At the ML-DFT-r2SCAN level, a neutral neodymium vacancy in LiNd₂(CN₂)₂F₃ [C2/c] (Nd-rich regime) shows an E_f of 12.11 eV.
According to ML-r²SCAN+rVV10, amorphous Ti60Sc18Nb14Zr8 oxide (remark: a learned potential made the glass) has a ΔE_form of -3.35 eV/atom.
At the ML model of a dielectric-dependent hybrid+SOC level, the interface of BaTiO₃ with KSbO₃, pseudomorphic on BaTiO₃(001) (remark: this method failed a lab check) shows a conduction band offset ΔEc (positive if lower in the first layer) of -2.31 eV.
At the ML-DFT-HSE06 level, a substitutional aluminum impurity at the zinc site in CaZn₂Sb₂ [P3̄m1] (remark: further charges may be stable) shows a (+1/0) donor level above the valence band of 0.47 eV.
According to ML-r²SCAN+rVV10, the fcc Pt (110)/trigonal SnS₂ (0001) interface (remark: this method failed a lab check) has a separation work of 1.61 J/m².
At the ML-r²SCAN with hybrid band edges level, the Al₀.₅Ti₀.₅O₁.₂₇N₀.₃₂/single-layer WSe₂ interface (remark: a learned potential made the glass; this method failed a lab check) shows a conduction band offset (CBO, barrier for electrons) of 0.10 eV.
At the ML-DFT-HSE06 level, Bi₂CdSe₄ [Fd3̄m] shows a predicted VBM–CBM gap of 1.17 eV.
At the ML-r²SCAN+rVV10 level, amorphous gallium zirconium oxide (Ga₀.₉₆Zr₀.₀₄O₁.₅₂) (remark: a learned potential made the glass) shows a ΔE_form of -2.07 eV/atom.
At the ML-DFT-r2SCAN level, amorphous silicon aluminum germanium oxide (Al/(Si+Al+Ge) = 0.19, Ge/(Si+Al+Ge) = 0.08) (remark: a learned potential made the glass) shows a static dielectric constant of 4.38.
At the ML-r²SCAN+rVV10 level, Ce2HfPa2O10 [R-3m] shows a formation enthalpy of -3.92 eV/atom.
At the ML-r²SCAN+rVV10 level, Ia-3 AgSbF6(100) on Fm-3m Mg2Si(110), fit 2 (remark: this method failed a lab check) shows a separation work of 2.26 J/m².
According to ML-DFT-r2SCAN, Y₁₂Zr₃Ru₂Au [Immm] has a predicted VBM–CBM gap of 0.00 eV.